Machine-learning estimates, not calculations

Q: What does ML-r2SCAN give for interstitial manganese diffusion in rutile stannic oxide in P4₂/mnm (1+ charge state)?
A: The migration barrier is 0.46 eV.

Q: What does ML-estimated HSE06 give for interstitial nickel diffusion in ordered zinc blende Si₀.₅Ge₀.₅ in F4̄3m (1+ charge state)?
A: The migration barrier is 0.36 eV.

Q: What does ML-HSE06 give for W migration by the interstitial mechanism in In2O3 in Ia-3 (bixbyite, charge +6)?
A: The migration barrier is 1.74 eV.

Q: What does estimated r2SCAN give for interstitial titanium diffusion in bixbyite yttrium(III) oxide in Ia3̄ (neutral charge state)?
A: The migration barrier is 1.54 eV.

Q: What does estimated r2SCAN give for interstitial silver diffusion in wurtzite gallium(III) nitride in P6₃mc (2+ charge state)?
A: The migration barrier is 0.81 eV.

Task: estimate the ML-r2SCAN result for interstitial nickel diffusion in diamond-cubic germanium in Fd3̄m (2+ charge state).
Answer: migration barrier 0.43 eV

Q: What does ML-estimated r2SCAN give for interstitial sodium diffusion in rhombohedral lithium metatantalate in R3c (1+ charge state)?
A: The migration barrier is 1.32 eV.

Task: estimate the ML-r2SCAN result for interstitial cobalt diffusion in tetragonal zirconium oxide in P4₂/nmc (2+ charge state).
Answer: migration barrier 2.25 eV

Q: What does ML-predicted HSE06 give for interstitial manganese diffusion in zircon-type hafnium orthosilicate in I4₁/amd (3+ charge state)?
A: The migration barrier is 0.68 eV.

Q: What does surrogate r2SCAN give for Ba migration by the interstitial mechanism in SrTiO3 in I4/mcm (tetragonal, charge +2)?
A: The migration barrier is 1.5 eV.

Task: estimate the estimated HSE06 result for As migration by the vacancy mechanism in Ga2O3 in C2/m (β-phase, on O's site, paired with a vacancy of O, charge -1).
Answer: migration barrier 3.83 eV

Q: What does ML-r2SCAN give for interstitial sulfur diffusion in zinc blende ZnTe in F4̄3m (neutral charge state)?
A: The migration barrier is 0.56 eV.

Task: estimate the surrogate r2SCAN result for v_{Ag}-mediated Se_{Ag} diffusion in fcc elemental silver in Fm3̄m.
Answer: migration barrier 0.55 eV

Task: estimate the ML-predicted r2SCAN result for interstitial zirconium diffusion in rhombohedral yttrium oxide fluoride in R3̄m (2+ charge state).
Answer: migration barrier 1.93 eV

Task: estimate the estimated HSE06 result for interstitial manganese diffusion in orthorhombic disilicon dinitride oxide in Cmc2₁ (2+ charge state).
Answer: migration barrier 0.45 eV

Task: estimate the estimated r2SCAN result for v_{C}-mediated Ag_{C} diffusion in rock salt tantalum monocarbide in Fm3̄m.
Answer: migration barrier 4.13 eV